* BaSr7Al16Zn8Te5S35(11-22) surface (space group P3m1, No. 156), from the bulk band edges: ML-r²SCAN+rVV10 E_vac − E_VBM 5.20 eV
* scandium indium bromide (ScIn8Br) (space group R-3m, No. 166), (01-18) face: ML-r2SCAN vacuum work function 3.93 eV
* calcium silver nickel fluoride (CaAg2NiF6) (space group P21/c, No. 14), (10-1) face, from the bulk band edges: ML-r²SCAN+U E_vac − E_VBM 6.36 eV
* Ba3Hf4Zr20N21 (space group P42/mmc), (100) surface: ML-PBEsol vacuum work function 2.57 eV
* CaCN2 (11-20) [R-3m] deposited on YCuO2 (11-22) [P63/mmc], fit 3: ML-r²SCAN+rVV10 with HSE06 band edges Ev(CaCN2) - Ev(YCuO2) -0.33 eV
* crystalline Ta3TiN4 on amorphous HfSiO4 with 2 O/nm² between them: ML-r2SCAN (remark: a learned potential made the glass) ideal work of separation with unrelaxed surfaces 1.87 J m-2
* bilayer GeS2: ML-r²SCAN+rVV10 (remark: this method failed a lab check) work of adhesion (Wad) 0.243 J m-2
* BaSr2MoAsN2 (space group P4/mmm, No. 123): ML-r²SCAN+rVV10 shear modulus of elasticity 39.1 GPa